1. Ca2Sn7O16 (R-3, rhombohedral): ML-r2SCAN, quasi-harmonic to first order r²SCAN orientation-averaged coefficient of linear thermal expansion at 300 K 5.6 ×10⁻⁶ K⁻¹
2. CrRuPt2 (P4/mmm): ML-r2SCAN, quasi-harmonic to first order r²SCAN orientation-averaged coefficient of linear thermal expansion at 300 K 9.2 ×10⁻⁶ K⁻¹
3. TlBaSrYCu2O7 (Pm, monoclinic): ML-r2SCAN, quasi-harmonic to first order r²SCAN orientation-averaged coefficient of linear thermal expansion at 300 K 12.2 ×10⁻⁶ K⁻¹
4. Ca6Au5P (Cmmm): ML-r2SCAN meta-GGA mean linear CTE at 300 K 18.8 ×10⁻⁶ K⁻¹